Neural-network predictions (not simulated directly).

Calculations on CdSiP2 (P-4m2) (at 300 K) with ML-r2SCAN+rVV10 yield a lattice thermal conductivity without isotope scattering of 19.3 W m⁻¹ K⁻¹.